{"compound": "Hf7Zn2", "space_group": "P-62m", "method": "ML-r²SCAN", "states at Fermi level with spin-orbit coupling [per eV per atom]": 0.8}